Machine-learning estimates, not calculations

- fcc Rh(111)/Mn5Si3-type Y₅Si₃(0001) stack: ML-predicted r2SCAN+rVV10 W_sep 4.29 J/m²
- Pmmn Ag3Sn(001) on P-3m1 AgScSe2(10-12): ML-predicted r2SCAN+rVV10 (remark: this method failed a lab check: work of separation) W_sep 0.8 J/m²
- cubic RuAl(111)/β-W(111) stack: ML-predicted r2SCAN+rVV10 W_sep 7.18 J/m²
- CrB-type NiB(110)/β-Mg₂V₂O₇(001) stack: ML-predicted r2SCAN+rVV10 (remark: this method failed a lab check: work of separation) W_sep 1.21 J/m²
- tetragonal WSi₂(110)/orthorhombic Cs₂S₃(110) stack: ML-predicted r2SCAN+rVV10 (remark: this method failed a lab check: work of separation) W_sep 0.79 J/m²
- antifluorite Ir₂P(111)/trigonal La₂O₃(0001) stack: ML-predicted r2SCAN+rVV10 (remark: this method failed a lab check: work of separation) W_sep 1.44 J/m²
- P41212 Ti5Si4(101) on Fm-3m ZrC(100): ML-predicted r2SCAN+rVV10 W_sep 2.46 J/m²
- orthorhombic TiGe₂(001)/cubic ScSb(100) stack: ML-predicted r2SCAN+rVV10 W_sep 1.52 J/m²
- Ca(111) on InTaO4(−111) (wolframite structure): ML-predicted r2SCAN+rVV10 (remark: this method failed a lab check: a work of adhesion's change between two substrates) W_sep 3.03 J/m²
- film of Pb(001) on berlinite-type GaPO₄(011̄2): ML-predicted r2SCAN+rVV10 (remark: this method failed a lab check: a work of adhesion's change between two substrates) W_sep 0.33 J/m²
- cubic LaSb(100)/orthorhombic BaPd(010) stack: ML-predicted r2SCAN+rVV10 W_sep 0.86 J/m²
- P6/mmm NbB2(10-11) on Pbcn AlTaO4(010): ML-predicted r2SCAN+rVV10 (remark: this method failed a lab check: work of separation) W_sep 1.19 J/m²
- bcc Nb(100)/α-V₃S(100) stack: ML-predicted r2SCAN+rVV10 W_sep 4.62 J/m²
- cubic Cu₃Au(110)/cubic LaRu₂(110) stack: ML-predicted r2SCAN+rVV10 W_sep 3.53 J/m²
- hexagonal Ti(101̄1)/marcasite-type OsSb₂(010) stack: ML-predicted r2SCAN+rVV10 (remark: this method failed a lab check: work of separation) W_sep 3.38 J/m²
- P63/mmc Os(0001) on R-3c AlF3(11-20): ML-predicted r2SCAN+rVV10 (remark: this method failed a lab check: work of separation) W_sep 0.49 J/m²